Machine-learning estimates, not calculations

ML-estimated HSE06 predicts that Zr in place of one Si atom paired with a Fe interstitial in alpha-quartz SiO2 (P3221) (remark: shallow levels aren't counted) has a thermodynamic +2/+1 level above the valence band of 1.55 eV. ML-predicted HSE06 predicts that an As_La substitution next to Ti on the La site in rhombohedral LaAlO3 (remark: shallow levels aren't counted) has a +3/+1 thermodynamic level (from VBM) of 2.3 eV. ML-HSE06 predicts that the Se_C substitutional defect next to N on the C sublattice in 3C-SiC (F-43m) has a binding energy (positive if they attract) (between neutral defects) of -0.11 eV. estimated HSE06 predicts that arsenic in place of one nitrogen atom next to tungsten substituting for aluminum in 2H-AlN has a binding energy (positive if they attract) (As_N(0) + W_Al(-1) → As_N–W_Al(-1)) of 1.11 eV. ML-HSE06 predicts that the Cr_i-O_i pair in diamond cubic Si (Fd-3m) has a binding energy at E_F = the conduction band's bottom of 0.55 eV. ML-HSE06 predicts that a nearest-neighbor pair of an extra, interstitial F atom and an extra, interstitial Cu atom in o-HfO2 (Pca21) has a charge-conserving binding energy for Cu_i(+2) + F_i(-1) → Cu_i–F_i(+1) of 0.66 eV. ML-predicted HSE06 gives a nearest-neighbor pair of an O atom at an interstitial site and Mg at a Zr site in HfZrO4 (Pc) (an ordered alloy) (remark: shallow levels aren't counted) a thermodynamic 0/-2 level above the valence band of 1.64 eV. estimated r2SCAN predicts that the interstitial B atom in charge state +3 in GeO2 (P42/mnm) (rutile) has a migration barrier of 0.9 eV. estimated HSE06 gives Cl interstitial, q = +3 in InP (F-43m) (zinc-blende) a long-range migration barrier of 1.69 eV. ML-estimated HSE06 predicts that interstitial Li next to interstitial Zr in monoclinic ZrO2 (P21/c) (remark: shallow levels aren't counted) has a position of the 0/-1 level above the VBM of 4.99 eV. estimated HSE06 gives a complex of boron in place of one aluminum atom and interstitial aluminum in α-Al2O3 a binding energy (Fermi level at mid-gap) of 1.81 eV. ML-HSE06 gives the P_Ga-Na_i complex in zinc-blende GaAs (remark: shallow levels aren't counted) a location of ε(+1/-1) above the valence band edge of 1.33 eV. estimated HSE06 gives one Mo atom in place of a host Ga atom adjacent to Lu on the Ga sublattice in β-Ga2O3 (C2/m) a binding energy (positive if they attract) (Lu_Ga(0) + Mo_Ga(0) → Lu_Ga–Mo_Ga(0)) of 0.06 eV. ML-HSE06 predicts that substitutional Ga on the Si site adjacent to Ge on the Si sublattice in beta-Si3N4 (P63/m) (remark: shallow levels aren't counted) has a position of the -1/-3 level above the VBM of 5.14 eV. surrogate HSE06 gives substitutional Si on the Sn site in the first coordination shell of a vacant O site in rutile SnO2 (P42/mnm) a binding energy (attraction positive) for Si_Sn(0) + v_O(+1) → Si_Sn–v_O(+1) of 0.46 eV. estimated HSE06 predicts that the nearest-neighbour configuration of In occupying one O site and Si on the In sublattice in bixbyite In2O3 has a binding energy (attraction positive) for In_O(-1) + Si_In(+1) → In_O–Si_In(0) of 1.92 eV. surrogate HSE06 gives a nearest-neighbor pair of interstitial Cr and Si replacing a La atom in hexagonal La2O3 (remark: shallow levels aren't counted) a thermodynamic +5/+4 level above the valence band of 1.47 eV. surrogate HSE06 gives In on Y's site next to interstitial H in bixbyite Y2O3 (remark: shallow levels aren't counted) a location of ε(-2/-3) above the valence band edge of 5.61 eV. ML-estimated HSE06 predicts that the 1NN complex of a single Cu atom replacing Ga with O occupying one N site in wurtzite GaN (remark: shallow levels aren't counted) has a 0/-1 level, VBM-referenced of 1.2 eV. ML-estimated r2SCAN gives Ru_i [+1] in cubic BN a migration energy of 1.79 eV. estimated hybrid DFT (HSE06) gives Cl on Te's site next to interstitial vanadium (V, which isn't a vacancy) in ZnTe (F-43m) a pair binding energy (neutral defects, positive if bound) of 1.56 eV. ML-estimated HSE06 gives a N_O substitution paired with yttrium at a zinc site in wurtzite ZnO (remark: shallow levels aren't counted) a ε(+4/+1) above the valence band maximum of 0 eV.